Estimated by a model fitted to DFT

{"formula": "hexagonal CdSe(0001)A/rhombohedral SnSb₂Te₄(0001)", "xc": "ML-predicted r²SCAN+rVV10", "work of separation W_sep [J/m²]": 0.21}
{"formula": "I4/m Ga2Te5(100) on Pmn21 Cu2CdSiSe4(010)", "xc": "ML-predicted r²SCAN+rVV10", "work of separation W_sep [J/m²]": 0.31}
{"formula": "tetragonal Sr₃Ti₂O₇(001)/rosiaite-type PbSb₂O₆(101̄2)", "xc": "ML-predicted r²SCAN+rVV10", "work of separation W_sep [J/m²]": 1.26}
{"formula": "F-43m TmNiSb(110) on I-42d SiO2(100)", "xc": "ML-predicted r²SCAN+rVV10", "work of separation W_sep [J/m²]": 2.21}
{"formula": "CsCl-type ErMg(110)/orthorhombic Mo₂C(010)", "xc": "ML-predicted r²SCAN+rVV10", "work of separation W_sep [J/m²]": 3.73}
{"formula": "Im-3m Mo(100) on P3221 SiO2(10-11)", "xc": "ML-predicted r²SCAN+rVV10", "remark": "this method failed a lab check: work of separation", "work of separation W_sep [J/m²]": 2.77}
{"formula": "cubic RuAl(100)/cubic InSb(100)", "xc": "ML-predicted r²SCAN+rVV10", "remark": "this method failed a lab check: work of separation", "work of separation W_sep [J/m²]": 3.83}
{"formula": "tetragonal MoSi₂(110)/B1 CdO(100)", "xc": "ML-predicted r²SCAN+rVV10", "remark": "this method failed a lab check: work of separation", "work of separation W_sep [J/m²]": 1.59}
{"formula": "ε-Ni₃N(0001)/orthorhombic Sr₂Ge(010)", "xc": "ML-predicted r²SCAN+rVV10", "remark": "this method failed a lab check: work of separation", "work of separation W_sep [J/m²]": 2.47}
{"formula": "bct In(110)/orthorhombic perovskite BaTiO₃(010)", "xc": "ML-predicted r²SCAN+rVV10", "remark": "this method failed a lab check: work of separation", "work of separation W_sep [J/m²]": 0.64}
{"formula": "Fd-3m HfMo2(111) on R-3c FeBO3(0001)", "xc": "ML-predicted r²SCAN+rVV10", "remark": "this method failed a lab check: work of separation", "work of separation W_sep [J/m²]": 3}
{"formula": "I41/amd Mo2N(001) on P42/mnm SnO2(100)", "xc": "ML-predicted r²SCAN+rVV10", "remark": "this method failed a lab check: work of separation", "work of separation W_sep [J/m²]": 2.38}
{"formula": "F-43m CdS(100) on R-3m KErS2(10-14)", "xc": "ML-predicted r²SCAN+rVV10", "work of separation W_sep [J/m²]": 0.77}
{"formula": "hexagonal Nb₂GaC(0001)/hexagonal Zr(0001)", "xc": "ML-predicted r²SCAN+rVV10", "work of separation W_sep [J/m²]": 4.39}
{"formula": "Al(001) on a GeO₂(101) (rutile structure) substrate", "xc": "ML-predicted r²SCAN+rVV10", "remark": "this method failed a lab check: a work of adhesion's change between two substrates", "work of separation W_sep [J/m²]": 2.71}
{"formula": "orthorhombic Cu₃Sn(100)/tetragonal Sn(100)", "xc": "ML-predicted r²SCAN+rVV10", "work of separation W_sep [J/m²]": 1.27}
{"formula": "Fm-3m PtSn2(111) on P-31m SrSb2O6(11-20)", "xc": "ML-predicted r²SCAN+rVV10", "remark": "this method failed a lab check: work of separation", "work of separation W_sep [J/m²]": 1}
{"formula": "rutile-type IrO₂(101)/tetragonal Nb₅Se₄(110)", "xc": "ML-predicted r²SCAN+rVV10", "work of separation W_sep [J/m²]": 2.3}
{"formula": "Fd-3m TiW(111) [bcc (111)] on Pm-3m NiAl(110)", "xc": "ML-predicted r²SCAN+rVV10", "work of separation W_sep [J/m²]": 3.81}
{"formula": "α-Al(100)/orthorhombic HfSi(001)", "xc": "ML-predicted r²SCAN+rVV10", "work of separation W_sep [J/m²]": 2.21}
{"formula": "trigonal SiO₂(101̄0)/pyrochlore Lu₂Sn₂O₇(110)", "xc": "ML-predicted r²SCAN+rVV10", "work of separation W_sep [J/m²]": 2.12}
{"formula": "monoclinic HfTe₃(001)/body-centered cubic V(110)", "xc": "ML-predicted r²SCAN+rVV10", "work of separation W_sep [J/m²]": 2.32}
{"formula": "trigonal Pd₃P₂S₈(0001)/orthorhombic CaSO₄(100)", "xc": "ML-predicted r²SCAN+rVV10", "work of separation W_sep [J/m²]": 0.15}
{"formula": "orthorhombic FeAl₃Si₂(001)/cubic NiMnSb(100)", "xc": "ML-predicted r²SCAN+rVV10", "work of separation W_sep [J/m²]": 3.65}
{"formula": "NaCl-type HoS(100)/marcasite-type NiSb₂(010)", "xc": "ML-predicted r²SCAN+rVV10", "work of separation W_sep [J/m²]": 1.18}
{"formula": "B2 TbZn(100)/cubic Nb₃Al₂C(100)", "xc": "ML-predicted r²SCAN+rVV10", "work of separation W_sep [J/m²]": 3.47}
{"formula": "Pnma SrNbO3(100) on Pnma LaGaO3(100)", "xc": "ML-predicted r²SCAN+rVV10", "remark": "this method failed a lab check: work of separation", "work of separation W_sep [J/m²]": 3.07}
{"formula": "TaN(101̄1) [P6̄2m]/orthorhombic PtGe(011)", "xc": "ML-predicted r²SCAN+rVV10", "work of separation W_sep [J/m²]": 2.24}
{"formula": "tetragonal Zr₅Te₄(110)/tetragonal Hf₅Te₄(110)", "xc": "ML-predicted r²SCAN+rVV10", "work of separation W_sep [J/m²]": 1.45}
{"formula": "hexagonal AlB₂(101̄1)/hexagonal BN(0001)", "xc": "ML-predicted r²SCAN+rVV10", "remark": "this method failed a lab check: work of separation", "work of separation W_sep [J/m²]": 0.33}
{"formula": "cubic Ta₃Al₂C(110)/orthorhombic perovskite BaTiO₃(010)", "xc": "ML-predicted r²SCAN+rVV10", "remark": "this method failed a lab check: work of separation", "work of separation W_sep [J/m²]": 2.02}
{"formula": "L12 NbRh₃(110)/hexagonal AlN(112̄0)", "xc": "ML-predicted r²SCAN+rVV10", "remark": "this method failed a lab check: work of separation", "work of separation W_sep [J/m²]": 2.67}